compound, space group, system, theory, remark, result
(110)-oriented Sc₂Au₃Ca₂ surface, #36, -, ML-PBEsol, -, workfunction 3.1 eV
PdS₂ monolayer contacted by Ag (111), -, -, ML-r²SCAN+rVV10, -, unrelaxed separation energy per unit area 0.8 J/m²
interface between a-Sn₀.₈Si₀.₂O₂ and MoS₂ monolayer, -, -, ML-r²SCAN with hybrid band edges, a learned potential made the glass; this method failed a lab check, conduction-band offset ΔEc (insulator relative to the semiconductor) -1.1 eV
In₃Zn₂Mg₂, #65, "In vacancy hopping, path: the easiest", ML-r²SCAN on a learned potential's paths, -, Em 0.4 eV
CdNi–a-Al₂O₃ interface, -, -, ML-r2SCAN, a learned potential made the glass, unrelaxed interfacial separation energy per unit area 0.6 J/m²
Cs₂GeAs₂, #72, -, ML-r2SCAN, -, bulk modulus 17 GPa
Al₃Ag₂Ba, #5, -, ML-r2SCAN, -, plasma energy 3.6 eV
Al₃Sc (111) deposited on Sr-terminated SrHfO₃ (101), -, -, ML-r²SCAN+rVV10, this method failed a lab check, work of separation 1.1 J/m²
ZnNi₅Mn₄, #123, -, ML-r2SCAN, -, plasma energy 4.8 eV
phosphorene monolayer contacted by Pt (100), -, -, ML-r²SCAN+rVV10, -, unrelaxed separation energy per unit area 3.6 J/m²
ScSbO4, P2/c, interstitial S, "an ML model of the study of a defect (r²SCAN, against HSE06's band edges)", further charges may be stable, defect formation energy at mid-gap under the most favorable growth conditions 3.8 eV
MgY₂GeO₆, #146, Oᵢ center, ML-HSE06, further charges may be stable, acceptor level (0/-1) above Ev 3.0 eV
SiGe (Ge content 25%)/SiGe (Ge content 28.125%) heterojunction grown on Si₀.₈₇₅Ge₀.₁₂₅(001), -, -, ML-HSE06 + SOC, this method failed a lab check, VBM of the first layer relative to the second layer 0.0 eV
amorphous Si61B30Al9 oxynitride with 64% N, -, -, ML-r²SCAN+rVV10, a learned potential made the glass, ΔEf -1.6 eV per atom
W₂CuYO₈, #13, -, "ML-r²SCAN+rVV10, without spin-orbit coupling, averaged at 300 K, over all directions", -, avg. mh* 3.1 m0
Co (0001) deposited on B-terminated MoB₂ (0001), -, -, ML-r²SCAN+rVV10, this method failed a lab check, work of separation 4.2 J/m²